## CuCrO4 [Pnma]
ML-r2SCAN+U results
estimated direct-gap volume deformation potential aV: 2.1 eV

## K2Zn4Ca2Si4O15 [Imm2]
ML-r2SCAN+U results
estimated direct-gap volume deformation potential aV: -3.2 eV

## SbBO4 [I-4]
ML-r2SCAN results
estimated direct-gap volume deformation potential aV: -1.6 eV

## LaCrBiO6 [P-31c]
ML-r2SCAN+U results
estimated direct-gap volume deformation potential aV: 0.4 eV